| compound | functional | remark | work of separation (WoS) [J/m2] |
|---|---|---|---|
| SiO2(001) [I-42d]/Ba2PCl(01-12) | ML-r2SCAN+rVV10 | this method failed a lab check | 1.6 |
| P-3m1 Ta2C(01-11) on I4/mmm Ba2SnO4(001), fit 2 | ML-r2SCAN+rVV10 | this method failed a lab check | 1.1 |
| Fe2O3(01-12)/InGaZnO4(11-20) | ML-r2SCAN+rVV10 | this method failed a lab check | 1.5 |
| rhombohedral MoS2(0001)/SrMnO3(100) | ML-r2SCAN+rVV10 | this method failed a lab check | 0.5 |
| cubic ZnS(110)/Al5C3N(0001) | ML-r2SCAN+rVV10 | this method failed a lab check | 0.4 |
| BaSnO3(100)/BP(110) | ML-r2SCAN+rVV10 | this method failed a lab check | 1.6 |
| BaF2(110)/orthorhombic BiVO4(010) | ML-r2SCAN+rVV10 | this method failed a lab check | 0.5 |
| MgWO4(11-1)/BaSnO3(110) | ML-r2SCAN+rVV10 | this method failed a lab check | 1.4 |
| Li2O(111)/RuAl(110), fit 3 | ML-r2SCAN+rVV10 | this method failed a lab check | 0.9 |
| Bi2GeTe4(0001)/ScAlO3(100) | ML-r2SCAN+rVV10 | this method failed a lab check | 0.4 |
| P-3m1 Sm2O2Se(01-11) on I-42m Cu2CdSnS4(103), fit 3 | ML-r2SCAN+rVV10 | this method failed a lab check | 0.7 |
| InSe(0001) [P63/mmc]/RbLuO2(10-14) | ML-r2SCAN+rVV10 | this method failed a lab check | 0.3 |